## Ca2Gd2O5 (P-3), point defect Au_{i}, in the growth limit that most favours this defect
ML-r2SCAN with HSE06 band edges results
remark: further charges may be stable
formation energy (E_F = E_g/2): 4.00 eV

## amorphous Ca47Al40Hf13 oxynitride with 83% N
ML-r2SCAN+rVV10 results
remark: a learned potential made the glass
energy of formation ΔE_f: -1.66 eV per atom

## amorphous Ge0.42P0.04Te0.54
ML-r2SCAN+rVV10 results
remark: a learned potential made the glass
energy of formation ΔE_f: 0.08 eV per atom

## ZrO2 with a crystalline Mo3Zn metal gate, with 4.5 O/nm² at the interface
ML-r²SCAN results
remark: a learned potential made the glass; this method failed a lab check
effective metal work function: 4.31 eV

## ScFe2Ga (I4/mmm)
ML-r²SCAN results
Drude plasma energy ħΩ_p: 4.11 eV

## Ba4AlZnAu2 (R3m)
ML-r2SCAN+rVV10 results
heat of formation: -0.44 eV per atom

## Sc2ZnBi2Te (P-62m)
ML-r²SCAN results
modulus of elasticity in shear: 27.2 GPa

## cubic Ti3AlC(100)/cubic Ge(111) stack
ML-r2SCAN+rVV10 results
remark: this method failed a lab check
work per unit area to separate the interface into two free surfaces: 2.48 J/m^2

## RhZn2Al (I4/mmm)
ML-r²SCAN results
Drude plasma energy ħΩ_p: 5.98 eV

## cubic CaTe(100)/cubic InP(111)B heterojunction, fit 3
ML-r2SCAN+rVV10 with HSE06 band edges results
band offset VBM(CaTe) − VBM(InP): -0.17 eV

## Rh2InAs (Pmn21), (010) surface
ML-r²SCAN results
E_ad of O using r²SCAN: 0.94 eV

## MnCo4Be6 (110) surface (I-42m)
ML-r²SCAN results
E_surf: 2.50 J/m^2

## K2Cu3O2Cl (R-3m)
ML-r2SCAN+rVV10 results
isotope-pure κ_ph at room temperature, averaged over directions (BTE, r2SCAN): 1.37 W/(m·K)

## amorphous Si0.17Te0.09S0.74
an ML model of a learned potential results
mass density: 2.20 g/cm3

## La6WO12 (R-3)
ML-DD-RSH-CAM with spin-orbit coupling results
predicted energy band gap: 5.73 eV

## CoMn on amorphous SiO2
ML-r²SCAN results
remark: a learned potential made the glass
unrelaxed work of separation: 1.13 J/m^2

## amorphous barium silicon oxynitride (Si/(Ba+Si) = 0.47, N/(N+O) = 0.31)
ML-r2SCAN+rVV10 results
remark: a learned potential made the glass
mass density: 4.54 g/cm3

## Sr2ZnN2 (I4/mmm), point defect C_{N}
ML-HSE results
remark: further charges may be stable
(0/-) CTL above the VBM: 1.04 eV

## Ge0.875Sn0.125/Si0.8125Ge0.1875 on Si0.75Ge0.25(001)
ML-HSE06+SOC results
remark: this method failed a lab check
band offset VBM(Ge0.875Sn0.125) − VBM(Si0.8125Ge0.1875): 1.09 eV

## K2P3 (Fmmm)
ML-r2SCAN+rVV10 results
heat of formation: -0.55 eV per atom

## Sb3Se2 (C2/c)
ML-r²SCAN results
predicted energy band gap: 0.00 eV

## cubic Si(110)/monoclinic MgWO4(010) heterojunction
ML-r2SCAN+rVV10 with HSE06 band edges results
band offset VBM(Si) − VBM(MgWO4): 3.82 eV

## CsKNa2Te2 (P4mm), (110) surface
ML-r²SCAN results
IP: 3.77 eV

## Y3Pd2Ag3 (010) surface (Cmcm)
ML-r2SCAN+rVV10 results
E_surf: 1.23 J/m^2

## Al2C5Cu3 (R-3m), (01-18) surface
ML-r²SCAN results
work function Φ: 4.40 eV

## amorphous Te61Nb39 oxide
ML-r2SCAN+rVV10 results
remark: a learned potential made the glass
Young's modulus (Y): 55 GPa

## UO3 (Cc), (13-1) surface
ML-r²SCAN results
E_surf: 0.67 J/m^2

## amorphous Mg0.55Sn0.23Al0.14Si0.08O1.38
ML-r2SCAN+rVV10 results
remark: a learned potential made the glass
energy of formation ΔE_f: -2.62 eV per atom

## amorphous Nb49Ni30Zr21 oxide
ML-r2SCAN+rVV10 results
remark: a learned potential made the glass
energy of formation ΔE_f: -2.82 eV per atom

## AgGeH2TeI3 (Cc), carriers: holes
ML-HSE06 with spin-orbit coupling where it matters, averaged at 300 K, over all directions results
⟨m_h*⟩ (HSE06): 0.57 m_0

## SrSi7N10 (Pc), point defect Si_{N}, in the growth limit that most favours this defect
ML-r2SCAN with HSE06 band edges results
remark: further charges may be stable
formation energy (E_F = E_g/2): 3.41 eV

## amorphous Al0.18Sb0.09Te0.48Se0.25
ML-r2SCAN+rVV10 results
remark: a learned potential made the glass
mass density: 5.05 g/cm3